| Compound | Space group | Case | Functional | Remark | Result |
|---|---|---|---|---|---|
| AgAlSe2 (110)/RbO (011) junction | - | - | ML-r2SCAN+rVV10 with HSE06 band edges | - | valence band offset E_v(AgAlSe2) − E_v(RbO) -1.41 eV |
| ScAuGa5 intermetallic | P4/mmm | - | ML-r2SCAN | - | estimated band gap E_g 0.00 eV |
| titanium vanadium telluride Ti2VTe6 | P-31m | (0001) surface | ML-r2SCAN+rVV10 | - | work function φ 5.09 eV |
| Au3Sr4O12 | Im-3 | (110) surface | ML-r2SCAN+rVV10 | - | γ_surf 0.87 J/m2 |
| ordered Rb2Te0.8Se0.2 | I4/m | neutral Se-site vacancy, in the selenium-rich limit | ML-r2SCAN | - | energy of formation 4.17 eV |
| CuPd (110) deposited on Ti-terminated 211 MAX-structured Ti2GaC (0001) | - | - | ML-r2SCAN+rVV10 | this method failed a lab check | interface separation energy 4.88 J/m2 |
| gurimite (Ba3(VO4)2) | - | (01-18) surface, from the bulk band edges | ML-r2SCAN | - | ionisation energy 6.47 eV |
| Sc2Ti3Ni3B | R-3m | (10-11) surface | ML-r2SCAN | - | CO adsorption energy (r2SCAN) -3.12 eV |
| glassy S37Sb31Se28Ga4 | - | - | ML-r2SCAN+D3 | a learned potential made the glass | estimated bandgap without tail states 1.36 eV |
| glassy Se35S33Ge32 | - | - | ML-r2SCAN with HSE06's shift | a learned potential made the glass; this method failed a lab check | estimated Tauc gap energy E_T 1.84 eV |
| Nb3Ge/AlAs (001) contact | - | - | ML-r2SCAN with HSE06 band edges | this method failed a lab check | electron injection barrier 0.81 eV |
| SrTaVO6 | P21/c | - | ML-r2SCAN0 | without LO-TO splitting | highest phonon wavenumber at q = 0 (without LO–TO splitting) 972 cm⁻¹ |
| potassium calcium rhodium arsenide K2Ca3Rh9As7 | P-6 | - | ML-r2SCAN+rVV10 | - | estimated band gap E_g 0.00 eV |
| cesium lithium aluminum hydride Cs2LiAlH6 | P-3m1 | - | ML-r2SCAN+rVV10 | - | estimated band gap E_g 3.13 eV |
| tungsten carbide | Pnma | vacancy-mediated C self-diffusion, path: the easiest | ML-r2SCAN on a learned potential's paths | - | migration energy barrier 3.28 eV |
| Mg4CuRh2 intermetallic | R-3m | - | ML-r2SCAN, quasi-harmonic to first order | - | mean linear thermal expansion coefficient at 300 K from r2SCAN 14.3 10⁻⁶/K |
| amorphous La13As10Se77 | - | - | ML-HSE06 | a learned potential made the glass | estimated bandgap without tail states 2.06 eV |
| Ca3O4 | P21/c | O migration by the vacancy mechanism, charge: -2, path: the easiest | ML-HSE06 on a learned potential's paths | - | migration energy barrier 0.99 eV |
| Y2Mg7CoNi2Ag6 | P-3c1 | - | ML-r2SCAN | - | unscreened plasma frequency 3.81 eV |
| HfSn/ZnS (110) contact | - | - | ML-r2SCAN | - | interfacial energy γ -0.06 J/m2 |
| Ga0.375Al0.625As–Al0.25Ga0.75As0.5625Sb0.4375 heterointerface (substrate: GaAs(110)) | - | - | ML-HSE06 with spin–orbit coupling | this method failed a lab check | valence band offset E_v(Al0.625Ga0.375As) − E_v(Al0.25Ga0.75As0.5625Sb0.4375) -0.87 eV |
| Al0.4375Ga0.5625P0.6875Sb0.3125–In0.1875Ga0.8125As0.3125P0.6875 heterointerface (substrate: InP(110)) | - | - | ML-HSE06 with spin–orbit coupling | this method failed a lab check | conduction band offset E_c(In0.1875Ga0.8125As0.3125P0.6875) − E_c(Al0.4375Ga0.5625P0.6875Sb0.3125) -0.41 eV |
| Sc2CrCoSi2N | Cm | - | ML-r2SCAN | - | elastic shear modulus 95 GPa |
| NdAlO3 | R-3c | - | ML-r2SCAN, quasi-harmonic to first order | - | mean linear thermal expansion coefficient at 300 K from r2SCAN 7.8 10⁻⁶/K |
| glassy Ta95H5 (2.249 g/cm3) | - | - | ML-r2SCAN+rVV10 | a learned potential made the glass | tensile modulus 146 GPa |
| Ge6IrC | P-1 | - | ML-r2SCAN | - | unscreened plasma frequency 2.55 eV |
| yttrium lithium oxide YLiO4 | P-1 | - | ML-DD-r2SCANH with spin-orbit coupling | - | estimated band gap E_g 7.12 eV |
| WN/ZnO (0001) contact | - | - | ML-r2SCAN with HSE06 band edges | this method failed a lab check | electron injection barrier -0.57 eV |
| Pt4ZnSi3 | Pm | (013) surface | ML-r2SCAN | - | γ_surf 1.44 J/m2 |
| yttrium zinc nitride Y2Zn3N4 | P2_1/m | neutral Y-site vacancy, in the yttrium-rich limit | ML-r2SCAN | - | energy of formation 8.08 eV |
| a-Si0.8Ta0.2O2.1/4H-SiC interface | - | - | ML-r2SCAN with hybrid band edges | a learned potential made the glass; this method failed a lab check | electron tunneling barrier 1.90 eV |
| Ga0.875In0.125Sb–In0.75Al0.25As0.75Sb0.25 heterointerface (substrate: In0.3125Ga0.6875Sb(001)) | - | - | ML-HSE06 with spin–orbit coupling | this method failed a lab check | conduction band offset E_c(In0.75Al0.25As0.75Sb0.25) − E_c(In0.125Ga0.875Sb) -0.35 eV |